Estimates, from a fitted model

For each compound: ML-estimated shear modulus μ [gigapascals]; ML-estimated enthalpy of formation [eV/atom]; ML-estimated melting point [kelvin]
Pd3.04Al0.88Hf0.072Ti0.008 67 -0.67 1662
TaNbP2O8 42.3 -2.69 1300
SrPd2Se2 (P21/c) 25.2 -0.97 1301
Cu3Al2(GeO4)3 76 -2.02 1657
Rb3Ca3VO2F10 22.6 -3.44 1077
BaCrBr5 (P212121) 9.7 -1.65 832
Cu2B0.02Ge0.98Se3 24.8 -0.29 962
Gd0.85Tb0.15 21.6 -0.08 1445
Ir0.67O1.8S0.2 69 -0.92 1413
BaTe2AsO8 (P21/c) 26.4 -1.72 1145
Ti3Si0.4Sn0.6C2 123 -0.87 2388
Ti3AlGeN 107 -1.08 2020
Ba0.42Ni4Sb10.3Sn1.7 43.3 -0.25 1025
Ba2MnO4 45.7 -2.68 1761
CaK2Cu(VO4)2 (C2/c) 25.1 -2.39 1334
Rb3Ca3BiCl12 9.0 -2.19 859